Machine-learning estimates, not calculations

crystal, functional, remark, work of separation per unit area [J/m2]
P6₃/mmc Ru₂B₃(101̄0) on I4̄2d MgGeAs₂(110), ML-estimated r²SCAN+rVV10, this method failed a lab check: work of separation, 2.06
Pm3̄m CsBr(110) on Pm3̄m Na₃OCl(110), ML-estimated r²SCAN+rVV10, -, 0.55